ML-r2SCAN meta-GGA gives AgAlGeO4 in I-4 (remark: without LO-TO splitting) a top zone-centre optical mode of 877 1/cm.
ML-r2SCAN meta-GGA predicts that BeSiN2 in I-42d has a predicted energy band gap of 4.14 eV.
ML-r2SCAN with hybrid band edges gives a-Ca2Ga2O5/Si3Ge (remark: a learned potential made the glass; this method failed a lab check) a conduction band offset (Ca2Ga2O5 relative to Si3Ge) of 0.83 eV.
ML-HSE06 hybrid DFT gives Li3Sr2C6O6N6F in P-1 an electronic dielectric constant of 2.83.
ML-r2SCAN meta-GGA predicts that La2SnS5 in Pnma has a total (electronic + ionic) dielectric constant of 21.1.
ML-r2SCAN meta-GGA predicts that the (010) surface plane of ScPtAl in Cmcm has a workfunction of 3.34 eV.
ML-r2SCAN+rVV10 predicts that CuTiSb2Se6 in C2 has a predicted energy band gap of 0.00 eV.
ML-r2SCAN with HSE06 band edges predicts that Be on B's site in Sr6CaZr(BO3)6 in R-3 (in the growth that favours it most) (remark: further charges may be stable) has a formation energy with the Fermi level at midgap of 0.66 eV.
ML-r2SCAN+rVV10 with HSE06 band edges gives LaCuO2(01-12) (R-3m) with a RbH(100) (Fm-3m) overlayer a valence-band offset (RbH minus LaCuO2) of -0.05 eV.
ML-HSE06 hybrid DFT gives Fr2Pt3S4 in Fmmm a predicted energy band gap of 2.50 eV.
ML-r2SCAN meta-GGA gives SrLi2YGe4Pd2 in I-4m2 a Drude plasma energy ħΩ_p of 4.07 eV.
ML-r2SCAN+rVV10 with HSE06 band edges gives monolayer SnS2 in contact with NiTe2 (remark: this method failed a lab check) an electron injection barrier of 0.25 eV.
ML-r2SCAN+rVV10 with HSE06 band edges predicts that SrH2(100) (Pnma) with a Bi2O2Se(103) (I4/mmm) overlayer has a valence-band offset (Bi2O2Se minus SrH2) of 0.67 eV.
ML-r2SCAN+rVV10 predicts that monolayer HfSe2 in contact with Pt(110) has an unrelaxed work of separation W_sep of 1.48 J m-2.
ML-r2SCAN with HSE06 band edges gives Fe on Si's site in La3AgSiS7 in P63 (in the growth that favours it most) (remark: further charges may be stable) a formation energy with the Fermi level at midgap of 0.02 eV.
ML-r2SCAN meta-GGA gives AlCr4Pt in Cmmm a predicted energy band gap of 0.00 eV.
ML-r2SCAN+rVV10 gives the (0001) surface plane of RbNb3O6 in R-3 an IP of 2.09 eV.
ML-r2SCAN meta-GGA predicts that Rb2As3P3Pb4O24 in P212121 has a predicted energy band gap of 2.24 eV.
ML-r2SCAN meta-GGA predicts that Ir32AuAl31 in Im-3m has a B_0 of 254 GPa.
ML-HSE06 hybrid DFT predicts that BaW(BO3)2 in R-3c has a predicted energy band gap of 1.78 eV.
ML-r2SCAN with HSE06 band edges predicts that the YGe/6H-SiC(0001) interface (remark: this method failed a lab check) has an electron injection barrier of 0.92 eV.
ML-HSE06 hybrid DFT gives a N_O center in Y3O4Br in Cmcm (remark: further charges may be stable) an acceptor level (0/-1) above E_v of 2.36 eV.
ML-r2SCAN+U predicts that Na18V9NiF48 in P2 has a formation energy per atom of -3.11 eV per atom.
ML-r2SCAN meta-GGA predicts that Hf4Ta5Ge2BiC2 in C2 has a rigidity modulus of 93 GPa.